AsGa₂K₃S₇ (space group Cmc2₁), absolute temperature 300 K; ML-r²SCAN+rVV10; isotopically pure lattice thermal conductivity 0.55 W/(m K)
C₈H₇CuIN₃ (space group P1̄); ML-r²SCAN; mean lattice thermal conductivity with one isotope of each element at 300 K by the Boltzmann equation in r2SCAN 1.26 W/(m K)
Ca₂Sb₂Zn (space group P3m1), absolute temperature 300 K; ML-r²SCAN; isotopically pure lattice thermal conductivity 1.60 W/(m K)
InMg₂P₅ (space group F4̄3m); ML-r²SCAN+rVV10; mean lattice thermal conductivity with one isotope of each element at 300 K by the Boltzmann equation in r2SCAN 9.0 W/(m K)
Er₅Mo₂O₁₂ (space group Cmcm), absolute temperature 300 K; ML-r²SCAN+U; isotopically pure lattice thermal conductivity 6.4 W/(m K)
Cu₃GeIn₆Se₁₃Tl (space group R3), temperature: 300; ML-r²SCAN+rVV10; mean lattice thermal conductivity with one isotope of each element at 300 K by the Boltzmann equation in r2SCAN 0.313 W/(m K)
AlH₆I₃N₂ (space group Pm); ML-r²SCAN+rVV10; mean lattice thermal conductivity with one isotope of each element at 300 K by the Boltzmann equation in r2SCAN 1.47 W/(m K)
As₈Sb₈Se₃Te₂₁ (space group Pnma), temperature: 300; ML-r²SCAN; mean lattice thermal conductivity with one isotope of each element at 300 K by the Boltzmann equation in r2SCAN 0.55 W/(m K)
HfO₁₂Ti₄Zr (space group P3̄1m), absolute temperature 300 K; ML-r²SCAN+U; isotopically pure lattice thermal conductivity 3.3 W/(m K)
CMgSeSi (space group I2₁2₁2₁), absolute temperature 300 K; ML-r²SCAN+rVV10; isotopically pure lattice thermal conductivity 22.7 W/(m K)
Hf₃NiS₆ (space group P31m), temperature: 300; ML-r²SCAN; mean lattice thermal conductivity with one isotope of each element at 300 K by the Boltzmann equation in r2SCAN 5.6 W/(m K)
AcNaS₂ (space group R3̄m), absolute temperature 300 K; ML-r²SCAN+rVV10; isotopically pure lattice thermal conductivity 2.33 W/(m K)